Rough figures, taken from calculations and perturbed at random

Crystal & Symmetry & System & Method & Remark & Result \\
\hline
HfZrO4 & Pc & C on O's site next to La on Hf's site, an ordered alloy & approximate HSE06 & - & E_bind (positive means attraction) for neutral pair from neutral constituents 3.07 eV \\
CdTe & F-43m & O migration by the interstitial mechanism, zinc-blende, charge -2 & approximate r2SCAN & The lowest form's or the saddle's largest moves, in the smaller cell and then in HSE06, add up to over 0.8 Å, so HSE06's value is less sure & migration barrier for 3D diffusion 1.65 eV \\
ordered zincblende SiGe & - & migration of the fluorine interstitial, charge state -1 & approximate r2SCAN & - & migration barrier for 3D diffusion 0.96 eV \\
α-Al2O3 & R-3c & C on Al's site next to Cl on O's site & approximate HSE06 & C_Al–Cl_O can rearrange into a lower defect & ε(+/0) − Ev 4.87 eV \\
zincblende GaAs & - & pair made of zinc substituting for gallium and carbon substituting for arsenic & approximate HSE06 & - & E_bind (positive means attraction) for C_As⁻ + Zn_Ga⁻ -> (C_As–Zn_Ga)²⁻ -0.1 eV \\
monoclinic HfO2 & P21/c & C on O's site next to F on O's site & approximate HSE06 & C_O–F_O(+5) may not be converged & E_bind (positive means attraction) for C_O⁴⁺ + F_O⁺ -> (C_O–F_O)⁵⁺ -0.83 eV \\
tungstenite (WS2) & P6_3/mmc, no. 194 & pair made of interstitial hydrogen and interstitial hydrogen & approximate HSE06 & - & E_bind (positive means attraction) for H_i⁰ + H_i⁰ -> (H_i–H_i)⁰ 2.67 eV \\
zincblende BAs & - & pair made of silicon substituting for arsenic and beryllium substituting for boron & approximate HSE06 & - & ε(−/2−) − Ev 0.97 eV \\
w-AlN & - & pair made of the nitrogen vacancy and calcium substituting for aluminum & approximate HSE06 & - & ε(+/0) − Ev 1.88 eV \\
cubic GaSb & - & pair made of tellurium substituting for antimony and silicon substituting for antimony & approximate HSE06 & - & E_bind (positive means attraction) for EF at midgap 0.6 eV \\
Si2N2O & Cmc21 & Al migration by the interstitial mechanism, orthorhombic, charge +3 & approximate HSE06 & - & energy barrier for migration along [0 0 1] 0.82 eV \\
4H-SiC & - & pair made of scandium substituting for silicon and chlorine substituting for carbon & approximate HSE06 & - & E_bind (positive means attraction) for neutral pair from neutral constituents 3.34 eV \\